Estimates, from a fitted model

Columns: ML-estimated volume per atom [Å³]; ML-estimated shear modulus μ [GPa]; ML-estimated modulus of elasticity [gigapascals]; ML-estimated Debye temperature θ_D [K]
Cu2MgB2O6 is 9.83, 55, 146, 550
Sn0.24Mn0.76Se is 23.2, 20.3, 51, 210
CaC2Se2O6F6 [R-3, No. 148] is 15.34, 8.0, 18.9, 210
BaZnCl4O12 is 15.19, 13.5, 34.0, 260
Lu2CrRuO6 [Pnma] is 11.13, 76, 198, 410
ZrSi0.94Sn0.06Te is 21.9, 42.8, 102, 290
PbZn3Ca2Se3O12 is 14.70, 24.8, 64, 310
PrN5BrO11 is 15.11, 11.0, 28.0, 240
YTeZn is 25.2, 32.2, 83, 250
YbB2IO4 is 14.51, 33.6, 87, 310
H2CO3 is 9.91, 8.7, 21.2, 320
K2Na2TiH6C4F6 is 12.40, 12.5, 31.5, 330
KH6C6Se4SCl is 16.29, 5.6, 14.1, 190
AgLiN2O4 is 12.79, 10.0, 26.2, 230
K2P2W2O11 is 14.80, 35.2, 88, 350
Mg2Ca2OF6 is 11.95, 47.6, 121, 530